formula & space group & method & hydrostatic bulk modulus [GPa] \\
\hline
Ca$_5$(NbO$_4$)$_3$F & P6$_3$/m, #176 & ML-r2SCAN & 82 \\
K$_2$Si$_2$O$_5$·3H$_2$O & R32, #155 & ML-r²SCAN+rVV10 & 33 \\
Na$_4$Pd$_2$Si$_3$O$_{12}$ & I-4m2, #119 & ML-r2SCAN & 76 \\
CoAu$_2$Zn$_8$ & Immm, #71 & ML-r2SCAN & 108 \\
HfTaSn & I4/mmm & ML-r2SCAN & 143 \\
Mg$_2$Pd$_2$Zn & Immm, #71 & ML-r2SCAN & 91 \\
GeV$_4$S$_8$ & I-4m2, #119 & ML-r2SCAN & 68 \\
Sr$_4$Zr$_5$Ge$_4$O$_{22}$ & C2/m, #12 & ML-r2SCAN & 126 \\
C$_{16}$H$_{30}$Br$_4$O$_2$Se$_2$ & P-1, #2 & ML-r²SCAN+rVV10 & 11 \\
La3NiSc2 & P4/mmm & ML-r2SCAN & 40 \\
Pd$_6$SnTe$_2$ & I4mm, #107 & ML-r2SCAN & 108 \\
AgCuAlSi2 & I-4m2 & ML-r2SCAN & 108 \\